## CaZrO₃(100)/Rb₂S(111) interface
ML-r2SCAN+rVV10 with HSE06 band edges results
valence band discontinuity ΔE_v (positive if higher in CaZrO₃): -2.24 eV

## rhombohedral Au₃N₈Nb₁₆Sn₃ (R3m)
ML-r²SCAN results
ħω_p: 2.75 eV